# ML estimates for materials that may not exist (not simulated directly)

Calculations on the WS2 monolayer/ZrN(100) interface with ML-r²SCAN+rVV10 with HSE06 band edges (remark: this method failed a lab check) yield an electron injection barrier of 0.2 eV.

Calculations on CaMnBr4 in R-3m with ML-HSE06 yield an estimated energy band gap of 4.7 eV.

With ML-HSE06, we obtain for a Ca vacancy (V_Ca) in Ag2Ca2NiH6 in Pnma (remark: further charges may be stable) an acceptor ionization energy (0/−) of 0.3 eV.

Calculations on the (010) surface plane of LiMgBeGaS4 in Pc with ML-r²SCAN yield a valence band maximum below the vacuum level of 6.6 eV.

With ML-r²SCAN+rVV10, we obtain for Mg5RhSb2 in Pbam a plasma frequency of 3.1 eV.

Calculations on Ta3Co6Pb3Se2S19 in R-3m with ML-r²SCAN+rVV10 yield a plasma frequency of 1.3 eV.

With ML-r²SCAN+rVV10, we obtain for a neutral Se vacancy in Ba2ZrSe4 in I4/mmm (Se-rich) a defect formation enthalpy ΔHf of 2.1 eV.

Calculations on the (01-1) surface of C13H11NO3S in P-1 with ML-r²SCAN+rVV10 yield a surface energy γ of 0.1 J/m².

Calculations on R-3c AlF3(01-12) on Ia-3 In2O3(100) with ML-r²SCAN+rVV10 with HSE06 band edges yield a VBM of AlF3 relative to In2O3 of -3.9 eV.

Calculations on LiZnP(110) (F-43m) on top of Si2CN4(100) (Aea2) with ML-r²SCAN+rVV10 (remark: this method failed a lab check) yield an ideal work of separation (W_sep) of 1.0 J/m².

Calculations on a dilute V solute in Pt in Fm-3m with ML-r²SCAN yield an enthalpy of dissolution of the solute from its elemental form of -2.6 eV.

With ML-r²SCAN+rVV10, we obtain for C14H14CuN2O6 in P-1 an electron effective mass m* of 19 m₀.